Estimates from a network trained on simulations for possibly hypothetical materials (not first-principles results).

AgNTiZr (Cmcm), (1 3 0) face | ML-RPBE | adsorption energy of O by RPBE -2.46 eV
KTbPbS4 (P21), at 300 K | ML-r²SCAN+rVV10 | isotopically pure lattice thermal conductivity 1.19 W/(m K)
Ba2O6VZr (I4/mmm) | ML-r²SCAN+U and HSE06 | static permittivity 70
AlxGa1−xSb (x = 0.125)/Al0.8125Ga0.1875As0.25Sb0.75 heterojunction, pseudomorphic on GaAs(001) | ML-HSE06 + spin-orbit coupling (remark: this method failed a lab check) | electron barrier from the first layer into the second -0.13 eV
Co-Fe-B-Ta amorphous alloy (38 at.% Fe, 18 at.% B and 4 at.% Ta, balance Co) | ML-DFT-r2SCAN (remark: a learned potential made the glass) | density 8.53 g/cm³
Ag3Bi3S8Sn (R-3m) | ML-DFT-r2SCAN | static permittivity 65.4
Ca5Ge3O11 (P-1), O vacancy, in the growth environment that most promotes this defect | ML-r²SCAN with HSE06 band edges (remark: further charges may be stable) | formation energy with Fermi level in mid gap 0.69 eV
BaF8Li2Np (C2), (1 0 -1) face | ML-DFT-r2SCAN | ionization potential 5.89 eV
amorphous Al–Sn–Hf–O (28.1 at.% Al, 7.2 at.% Sn, 2.7 at.% Hf and 62 at.% O) | ML-DFT-r2SCAN (remark: a learned potential made the glass) | static dielectric constant 10.8
amorphous MnCuZrB (atomic ratio Mn:Cu:Zr:B = 44:28:10:18) | ML-DFT-r2SCAN (remark: a learned potential made the glass) | density 6.75 g/cm³
Ag(001) on GeO2(0001) (quartz structure) | ML-r²SCAN+rVV10 with HSE06 band edges | electron barrier 0.22 eV
Ca2La6Zn7Ni4Ag21 (P-4m2), neutral Ni vacancy, Ni-rich | ML-DFT-r2SCAN | defect formation energy 0.37 eV